Surrogate-model predictions for real and hypothetical materials (not first-principles results).

ML-r2SCAN meta-GGA gives HfZrC (P3m1) an ε″ (interband, 3 eV) of 10.1. ML-r2SCAN meta-GGA predicts that La2TaPd3Si4 (P-4m2) has an ε″ (interband, 3 eV) of 12.0. ML-r2SCAN meta-GGA gives VGa4 (I4/m) an ε″ (interband, 3 eV) of 28.8. ML-r2SCAN meta-GGA predicts that Ca2Ir5GaGe2 (P4/mbm) has an ε″ (interband, 3 eV) of 10.4.